Machine-learning estimates, not calculations

LaPd3(111) (Pm-3m)/ThNi2(10-11) (P6/mmm) interface
functional: ML-predicted r2SCAN+rVV10
interfacial work of separation: 2.66 J/m²

V3Ge(100) (Pm-3n)/PrH2(110) (Fm-3m) interface
functional: ML-predicted r2SCAN+rVV10
interfacial work of separation: 2.08 J/m²

Au(001) bonded to MgF2(101)
functional: ML-predicted r2SCAN+rVV10
remark: this method failed a lab check: a work of adhesion's change between two substrates
interfacial work of separation: 0.47 J/m²

Sc(0001) on SrMoO3(110) (cubic perovskite structure)
functional: ML-predicted r2SCAN+rVV10
remark: this method has passed no lab check, and failed one on pairs that react
interfacial work of separation: 3.33 J/m²

CaO2H2(0001) (P-3m1)/B6P(0001) (R-3m) interface
functional: ML-predicted r2SCAN+rVV10
interfacial work of separation: 0.3 J/m²

Bi2Ru2O7(100) (Fd-3m)/TmAu(110) (Pm-3m) interface
functional: ML-predicted r2SCAN+rVV10
interfacial work of separation: 3.57 J/m²

In(001) (I4/mmm)/Y5Si3(10-10) (P63/mcm) interface
functional: ML-predicted r2SCAN+rVV10
interfacial work of separation: 2.15 J/m²

In(001) (I4/mmm)/Pt2Ge(10-11) (P-62m) interface
functional: ML-predicted r2SCAN+rVV10
interfacial work of separation: 2.58 J/m²

Hf(0001) bonded to Na2O(111)
functional: ML-predicted r2SCAN+rVV10
remark: this method failed a lab check: a work of adhesion's change between two substrates
interfacial work of separation: 0.62 J/m²

F-43m BeSe(110) on Fm-3m PbSe(100)
functional: ML-predicted r2SCAN+rVV10
interfacial work of separation: 0.28 J/m²

CaAg(001) (Cmcm)/GeO2(10-10) (P3121) interface
functional: ML-predicted r2SCAN+rVV10
remark: this method failed a lab check: work of separation
interfacial work of separation: 3.16 J/m²

TiAl(101) bonded to NbN(110)
functional: ML-predicted r2SCAN+rVV10
remark: this method has passed no lab check, and failed one on pairs that react
interfacial work of separation: 3.58 J/m²

KAlF4(001) (P4/mbm)/Zr3GeO8(001) (I-42m) interface
functional: ML-predicted r2SCAN+rVV10
interfacial work of separation: 0.3 J/m²

ZnGa2O4(100) (Fd-3m)/YCuO2(11-22) (P63/mmc) interface
functional: ML-predicted r2SCAN+rVV10
interfacial work of separation: 2.16 J/m²

Tl2PtCl6(100) (Fm-3m)/BaTiF6(01-12) (R-3m) interface
functional: ML-predicted r2SCAN+rVV10
interfacial work of separation: 0.17 J/m²

NiSi3P4(102) (I-42m)/GaAsO4(01-12) (P3121) interface
functional: ML-predicted r2SCAN+rVV10
interfacial work of separation: 1.34 J/m²

InTe(111) (Fm-3m)/MgPd(111) (Pm-3m) interface
functional: ML-predicted r2SCAN+rVV10
interfacial work of separation: 2.32 J/m²

OsSb2(101) (Pnnm)/SiC2N4(100) (Pn-3m) interface
functional: ML-predicted r2SCAN+rVV10
interfacial work of separation: 1.42 J/m²

Pd(111) (Fm-3m)/Bi2Ru2O7(110) (Fd-3m) interface
functional: ML-predicted r2SCAN+rVV10
interfacial work of separation: 2.05 J/m²

YNiSb(110) (F-43m)/CaF2(110) (Fm-3m) interface
functional: ML-predicted r2SCAN+rVV10
interfacial work of separation: 0.88 J/m²

HfGe2(021) (Cmcm)/TiH2(101) (I4/mmm) interface
functional: ML-predicted r2SCAN+rVV10
interfacial work of separation: 1.74 J/m²

Ni(001) on B-ended ScB2(11−21) (aluminium diboride structure)
functional: ML-predicted r2SCAN+rVV10
remark: this method has passed no lab check, and failed one on pairs that react
interfacial work of separation: 4.89 J/m²

VNi3(001) (I4/mmm)/MgF2(100) (P42/mnm) interface
functional: ML-predicted r2SCAN+rVV10
remark: this method failed a lab check: work of separation
interfacial work of separation: 0.71 J/m²

Al2O3(01-12) (R-3c)/YAlO3(100) (Pnma) interface
functional: ML-predicted r2SCAN+rVV10
interfacial work of separation: 1.4 J/m²